Surrogate-model predictions

I4/mcm Ta2B(001) on P4/mmm TiAl(110) by ML-r²SCAN+rVV10 → work of separation (WoS) 4.46 J/m²
P4/mmm FePt(001) on I4/mmm Pr2O2Te(101) by ML-r²SCAN+rVV10 (remark: this method failed a lab check: work of separation) → work of separation (WoS) 1.59 J/m²